Predictions of a model fitted to DFT for known or invented materials

amorphous Si–Al–O–N (22.7 at.% Si, 18.6 at.% Al, 29.3 at.% O and 29.3 at.% N) was studied in ML-r²SCAN+rVV10 (remark: a learned potential made the glass), where its Young modulus equals 181 GPa.
Within ML-r²SCAN+rVV10, a-(HfO₂)₀.₈₇₇(Lu₂O₃)₀.₀₇(TiO₂)₀.₀₅₃ (remark: a learned potential made the glass) is found to have a Young modulus of 144 GPa.